Learned estimates of DFT results for real and hypothetical materials (not simulated directly).

ML-DFT (r2SCAN) gives monoclinic intermetallic Pd2Sc4Bi (C2/m, #12) a cohesive energy of 4.5 eV/atom.
ML-r2SCAN+rVV10 gives rhombohedral silver telluride (AgTe2) (R-3m, #166) a cohesive energy of 2.7 eV/atom.
ML-DFT (r2SCAN) gives orthorhombic zirconium ruthenium chromium silicide (Zr3Ru2Cr2Si2) (Amm2, #38) a cohesive energy of 5.7 eV/atom.
ML-DFT (r2SCAN) predicts that triclinic uranium zirconium phosphide (U4Zr5P10) (P-1, #2) has a cohesive energy of 5.8 eV/atom.
ML-r2SCAN+rVV10 gives tetragonal intermetallic La6Co2Ir (P4/mnc, #128) a cohesive energy of 4.9 eV/atom.
ML-DFT (r2SCAN) predicts that Ba4Zn3Si3O13 (P-43n) has a cohesive energy of 5.6 eV/atom.
ML-DFT (r2SCAN) gives hexagonal hafnium zirconium tin carbide (HfZrSnC) (P-6m2, #187) a cohesive energy of 6.6 eV/atom.
ML-DFT (r2SCAN) gives orthorhombic intermetallic La2Ir2Zn (Immm, #71) a cohesive energy of 5.4 eV/atom.
ML-DFT (r2SCAN) gives monoclinic K2Os3O5Cl7 (C2/c, #15) a cohesive energy of 4.2 eV/atom.
ML-DFT (r2SCAN) gives tetragonal intermetallic Hf5NbIn2 (I4/mmm, #139) a cohesive energy of 5.5 eV/atom.
ML-DFT (r2SCAN) predicts that CsFe4Sr12 (Im-3) has a cohesive energy of 2.3 eV/atom.
ML-r2SCAN+rVV10 predicts that cubic ruthenium aluminum antimonide (RuAlSb6) (Pn-3, #201) has a cohesive energy of 3.5 eV/atom.
ML-DFT (r2SCAN) predicts that tetragonal calcium vanadium nickel silicide (Ca2VNi3Si4) (P-4m2, #115) has a cohesive energy of 4.7 eV/atom.
ML-DFT (r2SCAN) gives hexagonal CaAc3LuSi3O13 (P63, #173) a cohesive energy of 6.8 eV/atom.
ML-DFT (r2SCAN) gives trigonal Zr3Be2Ge2Sb2 (P-3m1, #164) a cohesive energy of 4.7 eV/atom.
ML-DFT (r2SCAN) predicts that monoclinic Sc22CuAs8Se11 (C2/m, #12) has a cohesive energy of 5.0 eV/atom.